Machine-learning estimates, not calculations

Within estimated DFT-HSE06, an indium substitutional on zirconium adjacent to interstitial vanadium in zircon-type ZrSiO₄ (remark: shallow levels aren't counted) is found to have a transition level above valence band (+1/0) of 4.1 eV. Within ML-DFT-HSE06, migration of the bromine interstitial in garnet YAG (Ia3̄d) (+1 charge state) is found to have a migration barrier of 1.05 eV. Within ML-estimated DFT-HSE06, an oxygen substitutional on nitrogen adjacent to the gallium self-interstitial in GaN (gallium nitride) is found to have a binding energy (positive if they attract) (Fermi level at the valence band's top) of -1.9 eV. A silicon substitutional on oxygen adjacent to a tungsten substitutional on zirconium in m-zirconium dioxide was studied in ML-predicted DFT-HSE06, where its binding energy (positive if they attract) (between neutral defects) equals 2.52 eV. A chlorine substitutional on nitrogen adjacent to an oxygen substitutional on nitrogen in BN (boron nitride) (F4̄3m) was studied in ML-estimated DFT-HSE06 (remark: shallow levels aren't counted), where its transition level below conduction band (0/-1) equals 0.28 eV. A substitutional carbon dopant adjacent to a substitutional antimony dopant in Ge (germanium) was studied in ML-predicted DFT-HSE06 (remark: shallow levels aren't counted), where its transition level above valence band (+1/0) equals 0.64 eV. A substitutional carbon dopant adjacent to interstitial manganese in Si (silicon) was studied in estimated DFT-HSE06, where its binding energy (positive if they attract) (Fermi level at mid-gap) equals 0.07 eV. An iodine substitutional on oxygen adjacent to a tungsten substitutional on silicon in Si₂N₂O (disilicon dinitride oxide) (Cmc2₁) was studied in ML-estimated DFT-HSE06 (remark: shallow levels aren't counted), where its transition level above valence band (+1/0) equals 4.16 eV.